Within ML-r²SCAN, a-HfNbBOxNy (Hf:Nb:B = 83:14:3, O:N = 57:43) (remark: a learned potential made the glass) is found to have a total dielectric constant (electronic + ionic) of 25.0.

a-Zn0.27As0.29Se0.44 was studied in ML-r²SCAN (remark: a learned potential made the glass), where its total dielectric constant (electronic + ionic) equals 12.8.

Within ML-r²SCAN, a-Zr0.19As0.13Se0.36S0.32 (remark: a learned potential made the glass) is found to have a total dielectric constant (electronic + ionic) of 13.7.

Within ML-r²SCAN, amorphous Zr35Ag14Se51 (remark: a learned potential made the glass) is found to have a total dielectric constant (electronic + ionic) of 22.2.

a-Hf0.67Si0.13Ba0.12La0.08O1.84 was studied in ML-r²SCAN (remark: a learned potential made the glass), where its total dielectric constant (electronic + ionic) equals 16.0.

Within ML-r²SCAN, amorphous Cu94Si6 oxide (remark: a learned potential made the glass) is found to have a total dielectric constant (electronic + ionic) of 12.8.

amorphous Te41B39Ta20 oxide was studied in ML-r²SCAN (remark: a learned potential made the glass), where its total dielectric constant (electronic + ionic) equals 14.2.

a-Ge0.3As0.16Sb0.3Te0.24 was studied in ML-r²SCAN (remark: a learned potential made the glass), where its total dielectric constant (electronic + ionic) equals 33.6.

a-Ge0.25Te0.33S0.42 was studied in ML-r²SCAN (remark: a learned potential made the glass), where its total dielectric constant (electronic + ionic) equals 11.5.

a-Zr0.68Bi0.32O1.84 was studied in ML-r²SCAN (remark: a learned potential made the glass), where its total dielectric constant (electronic + ionic) equals 25.5.

amorphous Ti60Nb24Ta16 oxide was studied in ML-r²SCAN (remark: a learned potential made the glass), where its total dielectric constant (electronic + ionic) equals 27.4.

Within ML-r²SCAN, a-Ga0.2In0.11Se0.33S0.36 (remark: a learned potential made the glass) is found to have a total dielectric constant (electronic + ionic) of 12.4.